Estimates from a network trained on simulations for real and hypothetical materials (not first-principles results):

| crystal | space group | functional | result |
|---|---|---|---|
| Cu1 Na1 O4 P1 | C2, #5 | ML-r2SCAN | electron effective mass m* 19 m_0 |
| La1 Mg2 | P63/mmc, #194 | ML-r2SCAN | ΔH_f -0.1 eV per atom |